According to ML-HSE06, Al3Ag2KF12 in #63 has a predicted VBM–CBM gap of 5.0 eV.
According to ML-HSE06, SnZnCu2TeSe3 in #31 has a predicted VBM–CBM gap of 0.6 eV.
According to ML-HSE06, TiCa4SiO8 in #216 has a predicted VBM–CBM gap of 5.2 eV.
According to ML-HSE06, Si16B17Pt16C17 in #36 has a predicted VBM–CBM gap of 0.0 eV.
According to ML-HSE06, CrN3O4 in P42mc has a predicted VBM–CBM gap of 3.9 eV.
At the ML-HSEsol level, ZnHg3Te4 in #139 shows a predicted VBM–CBM gap of 0.0 eV.
At the ML-HSE06 level, RbHClF in #46 shows a predicted VBM–CBM gap of 6.8 eV.
At the ML-HSE06 level, CuBaP in #198 shows a predicted VBM–CBM gap of 0.9 eV.
At the ML-HSE06 level, Ga18MoO3F37 in Cm shows a predicted VBM–CBM gap of 2.6 eV.
According to ML-HSE06, AgSb(SO4)2 in R-3 has a predicted VBM–CBM gap of 4.8 eV.
At the ML-HSE06 level, LiGeP in #186 shows a predicted VBM–CBM gap of 0.8 eV.
At the ML-HSE06 level, NiEr2Ge4O12 in #2 (remark: 4f levels left out) shows a predicted VBM–CBM gap of 4.6 eV.
At the ML-DD-RSH-CAM with spin-orbit coupling level, AlRbGeO4 in #159 shows a predicted VBM–CBM gap of 8.5 eV.
At the ML-HSE06 level, Hg2Te in P21 shows a predicted VBM–CBM gap of 0.3 eV.
According to ML-HSE06, Cu2Pd9Nb in #123 has a predicted VBM–CBM gap of 0.0 eV.
According to ML-DD-RSH-CAM with spin-orbit coupling, MgGa2Te4 in I-4 has a predicted VBM–CBM gap of 2.2 eV.